Estimated by a model fitted to DFT

Cr(110) on MoSi-ended Mo3Si(001) (A15 structure)
functional: ML-r2SCAN+rVV10
remark: this method has passed no lab check, and failed one on pairs that react
work of separation: 4.57 J/m²

Pt2Te3(0001) (R-3m)/ZnAl2S4(110) (Fd-3m)
functional: ML-r2SCAN+rVV10
remark: this method failed a lab check: work of separation
work of separation: 0.25 J/m²

CaIn2P2(0001) (P63/mmc)/ZnSiO3(100) (C2/c)
functional: ML-r2SCAN+rVV10
work of separation: 1.21 J/m²

RbAlF4(100) (P4/mbm)/Ba4Ta2O9(0001) (P63/m)
functional: ML-r2SCAN+rVV10
work of separation: 0.62 J/m²

CrB(010) (Cmcm)/CdS(10-10) (P63mc)
functional: ML-r2SCAN+rVV10
remark: this method failed a lab check: work of separation
work of separation: 1.68 J/m²

NbSe3(001) (P21/m)/Bi2Ru2O7(110) (Fd-3m)
functional: ML-r2SCAN+rVV10
work of separation: 1 J/m²

Pnma SrRuO3(010) on Pnma CoB(210)
functional: ML-r2SCAN+rVV10
work of separation: 2.54 J/m²

CuZn(110)/Ta2C(01−12) (anti-CdI2 structure)
functional: ML-r2SCAN+rVV10
remark: this method has passed no lab check, and failed one on pairs that react
work of separation: 3.43 J/m²

Pnma ZrPtGe(101) on R-3c Al6Ge5(10-11)
functional: ML-r2SCAN+rVV10
remark: this method failed a lab check: work of separation
work of separation: 2.52 J/m²

NdMg2(111) (Fd-3m)/Sr3P2O8(0001) (R-3m)
functional: ML-r2SCAN+rVV10
remark: this method failed a lab check: work of separation
work of separation: 0.75 J/m²

Cr(110)/B-terminated VB2(0001) (aluminium diboride structure)
functional: ML-r2SCAN+rVV10
remark: this method has passed no lab check, and failed one on pairs that react
work of separation: 5.26 J/m²

Pmmn Cu3Sn(100) on P42/mnm MgF2(110)
functional: ML-r2SCAN+rVV10
remark: this method failed a lab check: work of separation
work of separation: 0.39 J/m²

P6/mmm BaAg5(11-21) on Pm-3m TbZn(110)
functional: ML-r2SCAN+rVV10
work of separation: 1.89 J/m²

Pm-3m TmIn3(100) on Cmcm TaB(111)
functional: ML-r2SCAN+rVV10
work of separation: 2.91 J/m²

Fd-3m Bi2Ru2O7(111) on P4/nmm BiOF(001)
functional: ML-r2SCAN+rVV10
remark: this method failed a lab check: work of separation
work of separation: 0.74 J/m²

V2AlC(0001) (P63/mmc)/Rb2HgO2(101) (I4/mmm)
functional: ML-r2SCAN+rVV10
remark: this method failed a lab check: work of separation
work of separation: 2.64 J/m²

P42/nmc ZrO2(001) on Pm-3m CsPbCl3(100)
functional: ML-r2SCAN+rVV10
work of separation: 0.43 J/m²

Fm-3m Au(111) on Pm-3m TmAu(100)
functional: ML-r2SCAN+rVV10
work of separation: 3.26 J/m²

IrO2(110) (P42/mnm)/RhSi(100) (P213)
functional: ML-r2SCAN+rVV10
work of separation: 2.5 J/m²

MgSe2(100) (Pa-3)/Ba3P14(010) (P21/c)
functional: ML-r2SCAN+rVV10
work of separation: 0.36 J/m²

P6/mmm TaB2(10-11) on P42/mnm RuO2(110)
functional: ML-r2SCAN+rVV10
work of separation: 2.51 J/m²

Fm-3m KH(100) on P-4m2 AlInAs2(100) [zincblende (110)]
functional: ML-r2SCAN+rVV10
work of separation: 0.46 J/m²

ScSe(100) (Fm-3m)/CaSnO3(010) (Pnma)
functional: ML-r2SCAN+rVV10
remark: this method failed a lab check: work of separation
work of separation: 2.63 J/m²

P-3m1 Ni2In3(0001) on Fm-3m La(111)
functional: ML-r2SCAN+rVV10
work of separation: 2.47 J/m²